* cubic Mn4Te3Se (P-43m), Vac_Mn center, defect formation energy minimized over growth conditions: ML-r2SCAN+rVV10 with HSE06 band edges (remark: further charges may be stable) formation energy (EF = Eg/2) 0.75 eV
* amorphous SiO2/HfO2 interface with 3.6×10¹⁴ gadolinium atoms per cm² added as an oxide layer: ML-r2SCAN (remark: a learned potential made the glass; this method failed a lab check; the HfO2 is largely crystalline) change in threshold voltage -0.446 V
* tetragonal CaRh2O4 (P4_122): ML-r2SCAN and PBEsol+U ε(0) 12.1
* monoclinic Rb2LaP2Se7 (C2): ML-r2SCAN+rVV10 me* 0.82 mₑ
* monoclinic RuGeTe (P2_1/c): ML-r2SCAN average linear thermal expansion coefficient at 300 K 7.7 ppm/°C
* cubic MgTiIrAl (F-43m), Si_Al center: ML-r2SCAN with HSE06 band edges (remark: further charges may be stable) (0/+1) donor level above the valence band 1.47 eV
* amorphous Al92Sc4Hf4 oxide: ML-r2SCAN (remark: a learned potential made the glass) static dielectric constant 9.3
* film of Pd(001) on NaTaO3(001): ML-r2SCAN+rVV10 with HSE06 band edges n-type SBH 0.81 eV